Estimates, from a fitted model

The room-temperature ML-estimated bandgap for Cd3Se4 is approximately 1.66 eV.
The room-temperature ML-estimated bandgap for Rb6PrSb2Br9Cl6 is approximately 3.82 eV.
The room-temperature ML-estimated bandgap for C4H9Cl2V is approximately 2.38 eV.
The room-temperature ML-estimated bandgap for Na1.8Rb0.2O is approximately 3.48 eV.
The room-temperature ML-estimated bandgap for Li3SO4 is approximately 6.20 eV.
The room-temperature ML-estimated bandgap for Bi2Se4Br7 (P212121, No. 19) is approximately 1.94 eV.
The room-temperature ML-estimated bandgap for Cs2BaV2O7 is approximately 3.52 eV.
The room-temperature ML-estimated bandgap for Cs2SnBr2.18Cl3.82 (Fm-3m, No. 225) is approximately 3.70 eV.